Estimated by a model fitted to DFT

We ran ML-estimated r2SCAN+rVV10 on LaMg(110) [Pm-3m] on YScO3(001) [Pnma] (remark: this method failed a lab check: work of separation) and found that its ideal work of separation (W_sep) is 1.93 J m⁻².

We ran ML-estimated r2SCAN+rVV10 on Fm-3m TaC(100) on I-42d CuAlTe2(001) (remark: this method failed a lab check: work of separation) and found that its ideal work of separation (W_sep) is 0.62 J m⁻².

We ran ML-estimated r2SCAN+rVV10 on P4/mmm MnPd(001) on Pnnm CuSe2(101) and found that its ideal work of separation (W_sep) is 3.07 J m⁻².

We ran ML-estimated r2SCAN+rVV10 on Fm-3m SrO(100) on P42/nmc ZrO2(001) and found that its ideal work of separation (W_sep) is 0.95 J m⁻².

We ran ML-estimated r2SCAN+rVV10 on LaTaO4(100) [P21/c] on ZnO(11-20) [P63mc] and found that its ideal work of separation (W_sep) is 1.05 J m⁻².

We ran ML-estimated r2SCAN+rVV10 on LaSn3(111) [Pm-3m] on ScAl3(111) [Pm-3m] and found that its ideal work of separation (W_sep) is 1.72 J m⁻².

When I4/mcm V5Si3(100) on P63/mmc Nb2AlC(10-10) is calculated with ML-estimated r2SCAN+rVV10, the ideal work of separation (W_sep) is 3.14 J m⁻².

We ran ML-estimated r2SCAN+rVV10 on B13C2(0001) [R-3m] on LaS(100) [Fm-3m] and found that its ideal work of separation (W_sep) is 1.89 J m⁻².

We ran ML-estimated r2SCAN+rVV10 on LaSn3(110) [Pm-3m] on MgB2(10-11) [P6/mmm] and found that its ideal work of separation (W_sep) is 1.59 J m⁻².

When Pd3Sn(100) [Pm-3m] on Ir(110) [Fm-3m] is calculated with ML-estimated r2SCAN+rVV10, the ideal work of separation (W_sep) is 4.19 J m⁻².

We ran ML-estimated r2SCAN+rVV10 on Fd-3m Ge(100) on Pm-3m SrTiO3(110) and found that its ideal work of separation (W_sep) is 1.15 J m⁻².

When TiTc(110) [Pm-3m] on Zr3AlN(001) [Cmcm] is calculated with ML-estimated r2SCAN+rVV10, the ideal work of separation (W_sep) is 3.74 J m⁻².